A fitted model's guesses for real and hypothetical materials:

Calculations on the BaxSr1−xTiO3 (x = 0.5)/LaInO3 heterojunction, pseudomorphic on PbSnO3(001) with an ML model of a dielectric-dependent hybrid + spin-orbit coupling (remark: this method failed a lab check) yield a hole barrier from the first layer into the second of 0.29 eV.

With an ML model of a dielectric-dependent hybrid + spin-orbit coupling, we obtain for the SrTiO3/NaNbO3 heterojunction, pseudomorphic on BaSn0.5Ti0.5O3(001) (remark: this method failed a lab check) a hole barrier from the first layer into the second of 0.15 eV.

Calculations on LaGaO3/NaTa0.25Nb0.75O3 on LaAl0.75Y0.25O3(001) with an ML model of a dielectric-dependent hybrid + spin-orbit coupling (remark: this method failed a lab check) yield a hole barrier from the first layer into the second of 0.01 eV.

With an ML model of a dielectric-dependent hybrid + spin-orbit coupling, we obtain for La0.5Bi0.5ScO3/K0.5Ag0.5TaO3 on GdScO3(001) (remark: this method failed a lab check) a hole barrier from the first layer into the second of 0.73 eV.

Calculations on β-AlIn0.25Ga0.75O3/β-Al1.5In0.5O3 on β-Ga2O3(001) with an ML model of a dielectric-dependent hybrid + spin-orbit coupling (remark: this method failed a lab check) yield a hole barrier from the first layer into the second of 0.12 eV.

Calculations on the SrHfxSn1−xO3 (x = 0.75)/PbSnO3 heterojunction, pseudomorphic on LaSc0.5In0.5O3(001) with an ML model of a dielectric-dependent hybrid + spin-orbit coupling (remark: this method failed a lab check) yield a hole barrier from the first layer into the second of -1.03 eV.

With an ML model of a dielectric-dependent hybrid + spin-orbit coupling, we obtain for the β-Al1.25In0.25Ga0.5O3/β-Al0.5In0.25Ga1.25O3 heterojunction, pseudomorphic on β-Ga2O3(001) (remark: this method failed a lab check) a hole barrier from the first layer into the second of -0.28 eV.

Calculations on the PbZrO3/BaTiO3 heterojunction, pseudomorphic on LaGaO3(001) with an ML model of a dielectric-dependent hybrid + spin-orbit coupling (remark: this method failed a lab check) yield a hole barrier from the first layer into the second of 0.70 eV.

Calculations on β-AlGaO3/β-Al0.75Ga1.25O3 on β-Al1.25In0.25Ga0.5O3(010) with an ML model of a dielectric-dependent hybrid + spin-orbit coupling (remark: this method failed a lab check) yield a hole barrier from the first layer into the second of -0.03 eV.

Calculations on SrHfO3/Sr0.5Pb0.5Sn0.5Ti0.5O3 on YLuO3(001) with an ML model of a dielectric-dependent hybrid + spin-orbit coupling (remark: this method failed a lab check) yield a hole barrier from the first layer into the second of -1.12 eV.

With an ML model of a dielectric-dependent hybrid + spin-orbit coupling, we obtain for β-Al0.25Ga1.75O3/β-Al0.25In0.5Ga1.25O3 on β-Ga2O3(−201) (remark: this method failed a lab check) a hole barrier from the first layer into the second of -0.39 eV.

Calculations on the KxAg1−xNbO3 (x = 0.5)/BaZrxGe1−xO3 (x = 0.75) heterojunction, pseudomorphic on SrTiO3(001) with an ML model of a dielectric-dependent hybrid + spin-orbit coupling (remark: this method failed a lab check) yield a hole barrier from the first layer into the second of 0.66 eV.

With an ML model of a dielectric-dependent hybrid + spin-orbit coupling, we obtain for the Sr0.5Pb0.5Zr0.5Sn0.5O3/YGaxIn1−xO3 (x = 0.5) heterojunction, pseudomorphic on Sr0.5Pb0.5HfO3(001) (remark: this method failed a lab check) a hole barrier from the first layer into the second of 0.54 eV.

With an ML model of a dielectric-dependent hybrid + spin-orbit coupling, we obtain for the BaxPb1−xTiO3 (x = 0.5)/CaSnO3 heterojunction, pseudomorphic on BaTiO3(001) (remark: this method failed a lab check) a hole barrier from the first layer into the second of 1.67 eV.

Calculations on the SrHfxTi1−xO3 (x = 0.25)/BaxSr1−xZrO3 (x = 0.5) heterojunction, pseudomorphic on GdScO3(001) with an ML model of a dielectric-dependent hybrid + spin-orbit coupling (remark: this method failed a lab check) yield a hole barrier from the first layer into the second of 0.51 eV.

With an ML model of a dielectric-dependent hybrid + spin-orbit coupling, we obtain for the Sr0.5Pb0.5Hf0.5Sn0.5O3/KTaO3 heterojunction, pseudomorphic on Ba0.5Sr0.5ZrO3(001) (remark: this method failed a lab check) a hole barrier from the first layer into the second of 0.39 eV.